Q: What does ML-DFT-r2SCAN give for a (001) slab of Co$_{4}$Cu$_{3}$Ga$_{2}$V$_{3}$O$_{16}$ (space group P2$_{1}$)?
A: The IP is 5.0 eV.

Q: What does ML-DFT-r2SCAN give for a-GaGeAs (atomic ratio Ga:Ge:As = 62:19:19) (remark: a learned potential made the glass)?
A: The static k value is 20.

Task: estimate the ML-DFT-r2SCAN result for a film of PdSn$_{4}$ on Si (110).
Answer: interface energy E$_{int}$ 0.6 J/m²

Q: What does ML-r²SCAN with HSE06 band edges give for a fluorine-on-oxygen antisite (F$_{O}$) in Cs$_{3}$PO$_{3}$F$_{2}$ (space group Fmm2) (at the defect's most favorable μ limit) (remark: further charges may be stable)?
A: The formation energy for E$_{F}$ in the middle of the band gap is 0.7 eV.